Within ML-r²SCAN, LaMoAl5 in P1 is found to have an intraband plasma frequency of 2.15 eV.